Estimated by a model fitted to DFT

With ML-r²SCAN+rVV10, we obtain for the CsCl-type TiTc (100)/monoclinic CuAl (112̄) interface a work of separation of 4.2 J/m².
With ML-r²SCAN+rVV10, we obtain for the tetragonal HfSiS (001)/cubic ZnSe (100) interface (remark: this method failed a lab check: work of separation) a work of separation of 0.3 J/m².
Calculations on P4/mbm Nb3B2(111) on P4/mmm CuAu(110) with ML-r²SCAN+rVV10 yield a work of separation of 3.7 J/m².
Calculations on the cubic LaPb₃ (110)/bct In (001) interface with ML-r²SCAN+rVV10 yield a work of separation of 1.3 J/m².
With ML-r²SCAN+rVV10, we obtain for the hexagonal Tm (101̄1)/rhombohedral Ni₃C (011̄2) interface a work of separation of 4.3 J/m².
Calculations on Pnma PtGe(001) on Fm-3m LaSe(100) with ML-r²SCAN+rVV10 yield a work of separation of 1.7 J/m².
With ML-r²SCAN+rVV10, we obtain for the SiC (100) (F4̄3m)/NaCl-type NaI (100) interface a work of separation of 1 J/m².
Calculations on the tetragonal ZrSiS (001)/hexagonal Nb₃Se₄ (112̄0) interface with ML-r²SCAN+rVV10 yield a work of separation of 0.5 J/m².
With ML-r²SCAN+rVV10, we obtain for the orthorhombic MoP₂ (010)/face-centered cubic Pd (111) interface a work of separation of 3.2 J/m².
With ML-r²SCAN+rVV10, we obtain for the cubic ScPd₃ (111)/hexagonal MoSe₂ (0001) interface (remark: this method failed a lab check: work of separation) a work of separation of 1.3 J/m².
With ML-r²SCAN+rVV10, we obtain for the stannite-type Cu₂CdGeTe₄ (001)/B1 KF (100) interface a work of separation of 0.3 J/m².
Calculations on P21/c Pd7Se2(001) on Cmc21 Bi2GeO5(110) with ML-r²SCAN+rVV10 (remark: this method failed a lab check: work of separation) yield a work of separation of 0.9 J/m².
With ML-r²SCAN+rVV10, we obtain for the monoclinic BiO₂ (100)/orthorhombic antiperovskite Ba₃GeO (010) interface a work of separation of 2.4 J/m².
With ML-r²SCAN+rVV10, we obtain for P63/mmc MoS2(0001) on P63/mmc Li3P(10-10) a work of separation of 0.3 J/m².
With ML-r²SCAN+rVV10, we obtain for the hcp Er (101̄0)/hexagonal MoN (101̄0) interface a work of separation of 3.9 J/m².
Calculations on the trigonal HfSe₂ (0001)/distorted antiperovskite Ca₃AsN (100) interface with ML-r²SCAN+rVV10 yield a work of separation of 0.7 J/m².